Approximate values from a learned model:

compound & symmetry & functional & remark & result \\
\hline
monolayer SnS2 on Cd(0001) & - & ML-r2SCAN+rVV10 & - & unrelaxed work of separation 0.55 J/m² \\
PdSi on top of diamond(110) & - & ML-r2SCAN with HSE06 band edges & this method failed a lab check & electron barrier 4.36 eV \\
β-Al$_{0.75}$Ga$_{1.25}$O$_3$–β-Al$_{0.75}$In$_{0.5}$Ga$_{0.75}$O$_3$ heterointerface, strained to β-Al$_{0.25}$In$_{0.25}$Ga$_{1.5}$O$_3$ ($\bar{2}$01) & - & an ML model of a dielectric-dependent hybrid + SOC & this method failed a lab check & electron barrier from the first layer into the second -0.27 eV \\
K$_4$CdCuAgSe$_4$ & P3m1 & ML-r2SCAN+rVV10 & - & hole mass 1.15 m_e \\